Output of a DFT surrogate for real and hypothetical materials (not first-principles results):

With ML-r²SCAN+rVV10 with HSE06 band edges, we obtain for HZO(10-2) (P2₁) [ferroelectric hafnia (210)]/calcium oxide (100) (Fm-3m) a valence offset (film less substrate) of -0.48 eV.
With ML-r²SCAN+rVV10 with HSE06 band edges, we obtain for zinc thiogallate (100) (I-4)/barium titanate (010) (Amm2) a valence offset (film less substrate) of 0.67 eV.
With ML-r²SCAN+rVV10 with HSE06 band edges, we obtain for barium magnesium tungstate (100) (Fm-3m)/InSiTe₃(0001) (P-31m) a valence offset (film less substrate) of -1.09 eV.
With ML-r²SCAN+rVV10 with HSE06 band edges, we obtain for Fm-3m RbCl(100) on P41212 TeO2(101) a valence offset (film less substrate) of -0.26 eV.
Calculations on molybdenum diselenide (0001) (P6₃/mmc)/Ba₂NF(0001) (R-3m) with ML-r²SCAN+rVV10 with HSE06 band edges yield a valence offset (film less substrate) of -0.60 eV.
Calculations on Pnma NaMgF3(001) on Pnnm OsAs2(010) with ML-r²SCAN+rVV10 with HSE06 band edges yield a valence offset (film less substrate) of -5.26 eV.
Calculations on barium peroxide (001) (I4/mmm)/CaMg₂Sb₂(0001) (P-3m1) with ML-r²SCAN+rVV10 with HSE06 band edges yield a valence offset (film less substrate) of -2.63 eV.
Calculations on I-42d AgGaS2(101) on Pnma CaSnO3(001) with ML-r²SCAN+rVV10 with HSE06 band edges yield a valence offset (film less substrate) of 2.19 eV.
Calculations on lutetium oxide (100) (Ia-3)/barium magnesium tungstate (100) (Fm-3m) with ML-r²SCAN+rVV10 with HSE06 band edges yield a valence offset (film less substrate) of 0.13 eV.
With ML-r²SCAN+rVV10 with HSE06 band edges, we obtain for BaAgSb(0001) (P6₃/mmc)/Ca₄Sb₂O(001) (I4/mmm) a valence offset (film less substrate) of 1.52 eV.
With ML-r²SCAN+rVV10 with HSE06 band edges, we obtain for strontium sulfide (100) (Fm-3m)/zinc silicon nitride (010) (Pna2₁) a valence offset (film less substrate) of 0.38 eV.
With ML-r²SCAN+rVV10 with HSE06 band edges, we obtain for Ba₂OTe(001) (P4/nmm)/Cs₂Se₃(010) (Cmc2₁) a valence offset (film less substrate) of 0.09 eV.
Calculations on bismuth oxide (010) (P2₁/c)/Gd₃BiO₃(20-1) (C2/m) with ML-r²SCAN+rVV10 with HSE06 band edges (remark: 4f levels left out) yield a valence offset (film less substrate) of -3.03 eV.
With ML-r²SCAN+rVV10 with HSE06 band edges, we obtain for F-43m ZnS(110) on R-3c GaF3(01-12) a valence offset (film less substrate) of 5.01 eV.
Calculations on R-3 MgTiO3(01-12) on Cmc21 Si2N2O(100) with ML-r²SCAN+rVV10 with HSE06 band edges yield a valence offset (film less substrate) of -0.89 eV.
With ML-r²SCAN+rVV10 with HSE06 band edges, we obtain for cadmium selenide (110) (F-43m)/calcium fluoride (110) (Fm-3m) a valence offset (film less substrate) of 4.11 eV.
Calculations on R-3m KLaO2(10-14) on F-43m GaAs(110) with ML-r²SCAN+rVV10 with HSE06 band edges yield a valence offset (film less substrate) of -1.38 eV.
With ML-r²SCAN+rVV10 with HSE06 band edges, we obtain for Sm₂O₂Te(101) (I4/mmm)/platinum tetrafluoride (110) (Fdd2), lattice match 3 (remark: 4f levels left out) a valence offset (film less substrate) of 1.75 eV.
Calculations on strontium oxide (100) (Fm-3m)/barium carbonate (001) (Pnma) with ML-r²SCAN+rVV10 with HSE06 band edges yield a valence offset (film less substrate) of 1.49 eV.
Calculations on hafnium oxide (100) (P4₂/nmc)/lanthanum rhodate (100) (Pnma) with ML-r²SCAN+rVV10 with HSE06 band edges yield a valence offset (film less substrate) of -1.66 eV.
Calculations on cadmium telluride (110) (F-43m)/GeF₃(110) (Fm-3m) with ML-r²SCAN+rVV10 with HSE06 band edges yield a valence offset (film less substrate) of 2.88 eV.
With ML-r²SCAN+rVV10 with HSE06 band edges, we obtain for barium indate (100) (Ima2)/Ca₂Pt₃O₈(0001) (R-3m) a valence offset (film less substrate) of 0.75 eV.
Calculations on Fm-3m CrN(100) on C2 BaTi2O5(10-1) with ML-r²SCAN+rVV10 with HSE06 band edges yield a valence offset (film less substrate) of 2.17 eV.
With ML-r²SCAN+rVV10 with HSE06 band edges, we obtain for Fm-3m NaCl(110) on I-42m Cu2ZnGeS4(001) a valence offset (film less substrate) of -3.01 eV.